These calculated values have been blurred a little, so none is exact.

The entry for chlorine diffusing interstitially in STO (SrTiO$_3$) (No. 140, tetragonal, q = +1) records the approximate HSE06 3D migration barrier as 1.7 eV.
Our approximate r2SCAN estimate of the 3D migration barrier for vacancy-mediated aluminum diffusion on the titanium sublattice in titanium nitride (TiN) (No. 225, rock-salt) (remark: The lowest form has the vacancy as far from the guest as the definition allows, so they may repel, and be kept together only by the definition) is about 3.90 eV.
[approximate r2SCAN] The migration barrier within the (0 0 1) plane for zinc diffusing interstitially in lanthana (La$_2$O$_3$) (No. 164, hexagonal, q = +2) (remark: The lowest form's or the saddle's largest moves, in the smaller cell and then in HSE06, add up to over 0.8 Å, so HSE06's value is less sure) is 0.5 eV.
As for vacancy-mediated indium diffusion on the zirconium sublattice in zirconium dioxide (ZrO$_2$) (No. 14, monoclinic, q = -5) (remark: The guest and the vacancy have formal charges of one sign, so they may repel, and be kept together only by the definition), the migration energy barrier along the [0 0 1] direction with approximate r2SCAN comes out at 1.84 eV.
